Estimated by a model fitted to DFT

[ML-estimated r2SCAN+rVV10] P63/mmc Ti(10-11) on I-4 BAsO4(100) (remark: this method failed a lab check: work of separation): work of separation = 4.99 J m⁻²
[ML-estimated r2SCAN+rVV10] Pd₃Te₂(110)/FeAs₂(010) stack (remark: this method failed a lab check: work of separation): work of separation = 1.63 J m⁻²
[ML-estimated r2SCAN+rVV10] Ta₂B(211)/As₂SO₆(001) stack (remark: this method failed a lab check: work of separation): work of separation = 1.79 J m⁻²
[ML-estimated r2SCAN+rVV10] Rb₂CaH₄(001)/BiF₃(010) stack: work of separation = 0.29 J m⁻²
[ML-estimated r2SCAN+rVV10] V₃Sn(100)/HgF₂(100) stack (remark: this method failed a lab check: work of separation): work of separation = 3.53 J m⁻²
[ML-estimated r2SCAN+rVV10] NbIr₃(100)/SrSb₂O₆(10-12) stack (remark: this method failed a lab check: work of separation): work of separation = 2.95 J m⁻²
[ML-estimated r2SCAN+rVV10] CuCrO₂(01-12)/NaCl(100) stack: work of separation = 0.43 J m⁻²
[ML-estimated r2SCAN+rVV10] BaCu₂O₂(001)/cubic C(100) stack: work of separation = 2.27 J m⁻²
[ML-estimated r2SCAN+rVV10] cubic La(100)/Mo₂GaC(0001) stack: work of separation = 3.29 J m⁻²
[ML-estimated r2SCAN+rVV10] Mo₂N(001)/UO₃(100) stack (remark: this method failed a lab check: work of separation): work of separation = 2.57 J m⁻²
[ML-estimated r2SCAN+rVV10] Pm-3m MgPd(111) on Fd-3m Ti2C(111): work of separation = 3.58 J m⁻²
[ML-estimated r2SCAN+rVV10] TiAl(110)/ScGe₂(010) stack: work of separation = 3.78 J m⁻²
[ML-estimated r2SCAN+rVV10] LuIr₂(111)/HfGe₂(010) stack: work of separation = 3.94 J m⁻²
[ML-estimated r2SCAN+rVV10] ScPt₃(100)/ZnF₂(110) stack (remark: this method failed a lab check: work of separation): work of separation = 1.42 J m⁻²
[ML-estimated r2SCAN+rVV10] Sb₂Te(0001)/Fe₂B(001) stack: work of separation = 2.12 J m⁻²
[ML-estimated r2SCAN+rVV10] Pm-3m VTc(110) on P6222 NbSi2(0001): work of separation = 5.01 J m⁻²